Cu3Se2 in contact with BAs(001) was studied in ML-r2SCAN with HSE06 band edges (remark: this method failed a lab check), where its electron barrier equals 1.33 eV.